AlSn4Se6 (P1) by ML-r2SCAN+rVV10 => C13 14 GPa
trigonal Sr₂Ag₃Bi₅ (P3̄m1) by ML-r2SCAN+rVV10 => square root of the mean-square Fermi velocity 6.64 ×10⁵ m/s